| crystal | space group | case | method | remark | result |
|---|---|---|---|---|---|
| Sr-Mg-Au compound Sr2MgAu2 | Immm | (1 1 2) slab | ML-r2SCAN | - | surface energy per unit area 0.62 J m⁻² |
| amorphous S73Sr27 oxide | - | - | ML-r2SCAN | a learned potential made the glass | predicted band gap including tail states 4.18 eV |
| amorphous Ta42Si31Al21Sr6 oxide | - | - | an ML model of a learned potential | - | ρ_mass 4.65 g/cm^3 |
| AgAuSe | Cmcm | - | ML-r2SCAN | - | electron band mass 0.31 m₀ |
| amorphous SiO2/HfO2 with a mixed-oxide dipole layer (50% Pr, 50% Sn) | - | - | ML-r2SCAN | a learned potential made the glass; this method failed a lab check; the HfO2 is largely crystalline | ΔVt -0.337 V |
| Ba2EuMg3Pd3 | C2/m | neutral Pd vacancy, Pd-rich | ML-r2SCAN | - | E_form 1.66 eV |
| Sr3ScInSb4 (strontium scandium indium antimonide) | Cc | Sc–In exchange defect, charge: 0 | ML-r2SCAN | - | total energy change on exchanging the positions of two nearby atoms 0.49 eV |
| CS2 | I-42d | - | ML-r²SCAN+rVV10 | - | E_f 0.19 eV atom⁻¹ |
| KMgF3(100) (Pm-3m) on MoTe2(0001) (P6_3/mmc) | - | - | ML-r²SCAN+rVV10 | this method failed a lab check | work of separation 0.35 J m⁻² |
| Ge/AlGaAs (Al content 93.75%) heterojunction, (001) orientation, at the in-plane lattice constant of GaAs | - | - | ML-HSE06+SOC | this method failed a lab check | Ev(Ge) - Ev(Al0.9375Ga0.0625As) 1.19 eV |
| Mg7Sc6Ti12V2Rh10 | R-3m | (10-11) surface | ML-r2SCAN | - | vacuum work function 3.53 eV |
| InAlTeO6 | P312 | H interstitial (H_i) | ML-DD-RSH-CAM | further charges may be stable | charge-state transition level (0/-) referenced to the VBM 5.59 eV |
| AgV4S8 (silver vanadium sulfide) | Pm | - | ML-HSE06 | - | predicted energy band gap 0.10 eV |
| Rh(100) contact to ML WSSe (Se side down) | - | - | ML-r²SCAN+rVV10 | - | Wad (unrelaxed) 1.38 J m⁻² |
| Ag(001) on a KBr(110) substrate | - | - | ML-r²SCAN+rVV10 with HSE06 band edges | - | n-type barrier height 2.16 eV |
| amorphous SiO2/HfO2 with a mixed-oxide dipole layer (75% Pr, 25% Ti) | - | - | ML-r2SCAN | a learned potential made the glass; this method failed a lab check; the HfO2 is largely crystalline | ΔVt -0.460 V |
| Ba10(PO4)6S | P-3 | temperature: 300 | ML-r2SCAN | - | lattice contribution to the thermal conductivity at 300 K (directional average, single isotope per element, r2SCAN + BTE) 0.73 W m-1 K-1 |
| V3B4(001) (Immm)/Cu2CdGeTe4(001) (I-42m) contact | - | - | ML-r²SCAN+rVV10 with HSE06 band edges | this method failed a lab check | n-type barrier height 0.23 eV |
| glassy Te0.7Ge0.26Se0.04 | - | - | an ML model of a learned potential | - | ρ_mass 5.27 g/cm^3 |
| glassy silicon aluminum strontium oxynitride (Si0.48Al0.37Sr0.15O1.15N0.343) | - | - | an ML model of a learned potential | - | ρ_mass 3.02 g/cm^3 |
| MoSe2(0001) (P6_3/mmc) on PtS(001) (P4_2/mmc) | - | - | ML-r²SCAN+rVV10 | this method failed a lab check | work of separation 0.39 J m⁻² |
| Li3Y4AgSe8 (lithium yttrium silver selenide) | P2_1 | - | ML-r2SCAN | - | r2SCAN high-frequency relative permittivity 6.48 |
| Mg2MnBe6Hg3Se12 | P-1 | - | ML-r²SCAN+rVV10 | - | bulk elastic modulus 63 GPa |
| SnGa2SeS6 | P4_2/m | - | ML-r²SCAN+rVV10 | - | E_f -0.48 eV atom⁻¹ |
| Li contact to BeTe(110) | - | - | ML-r2SCAN | - | interface energy per unit area -3.08 J m⁻² |
| NiRh2SnO6 (nickel rhodium tin oxide) | P1 | - | ML-r²SCAN+U | without LO-TO splitting | highest phonon wavenumber at q = 0 (without LO–TO splitting) 654 cm-1 |
| Cmcm V2B3(010) on Pmc21 AlGaN2(010) [wurtzite (10-10)], fit 3 | - | - | ML-r²SCAN+rVV10 with HSE06 band edges | this method failed a lab check | n-type barrier height 1.88 eV |
| VCr7FeSi4 (vanadium chromium iron silicide) | Fddd | - | ML-r2SCAN | - | modulus of rigidity 146 GPa |
| Zr7In3N2 (zirconium indium nitride) | Cmmm | neutral vacant In site (Va_In), In-rich conditions | ML-PBEsol | - | E_form 3.05 eV |
| two-layer In2SeS slab | - | - | ML-r²SCAN+rVV10 | this method failed a lab check | work of separation 0.249 J m⁻² |
| PbCuF4 (lead copper fluoride) | I4/mcm | - | ML-HSE06 | - | ε(0) 17.8 |
| NiAl(110) (Pm-3m)/BN(0001) (P6_3/mmc) contact | - | - | ML-r²SCAN+rVV10 with HSE06 band edges | this method failed a lab check | n-type barrier height 3.31 eV |